# Machine-learning estimates

| compound | method | interfacial energy [J/m^2] |
|---|---|---|
| HfOs on InGaAs2(110) | ML-r²SCAN | 0.83 |
| NiSi<sub>2</sub>/AlGaN<sub>2</sub>(0001) Schottky contact | ML-r²SCAN | 1.16 |
| RuO2 on Si(001), with segregated La | ML-r²SCAN | -4.06 |
| RuO<sub>2</sub>/GaAs(100) Schottky contact | ML-r²SCAN | -1.53 |